Neural-network predictions for possibly hypothetical materials (not simulated directly):

* mercury magnesium sulfide (HgMgS2) (I-42d): ML-r2SCAN+SOC spin-splitting energy ΔE (CB) 0.0 meV